Approximate values from a learned model for possibly hypothetical materials (not first-principles results)

According to ML-HSE06 on a learned potential's paths, V<sub>Sr</sub> migration in O<sub>9</sub>SrTi<sub>4</sub> (No. 59) (ion charge: 2, path: the easiest) has a migration barrier of 1.52 eV.
At the ML-r²SCAN on a learned potential's paths level, V<sub>Zr</sub> migration in Fe<sub>4</sub>TiZr (No. 216) (path: the easiest) shows a migration barrier of 1.63 eV.
At the ML-r²SCAN on a learned potential's paths level, In migration by the vacancy mechanism in Ca2YIn3 (P4/mmm) (path: the easiest) shows a migration barrier of 0.88 eV.
At the ML-HSE06 on a learned potential's paths level, V<sub>Mg</sub> migration in GaInMg<sub>4</sub>O<sub>7</sub> (No. 194) (ion charge: 2, path: the easiest) shows a migration barrier of 1.35 eV.